{"compound": "Mo(110)/baddeleyite-type ZrO2(111) interface", "method": "ML-r2SCAN+rVV10 with HSE06 band edges", "electron Schottky barrier [eV]": 1.21}
{"compound": "amorphous Ge9Te80Se11", "method": "ML-r2SCAN+rVV10", "remark": "a learned potential made the glass", "Young's modulus [GPa]": 18.5}